{"compound": "film of Mg (0001) on Ta-terminated TaN (0001) (ε-TaN type)", "method": "ML-r2SCAN+rVV10", "remark": "this method failed a lab check", "ideal work of separation [J/m²]": 3.3}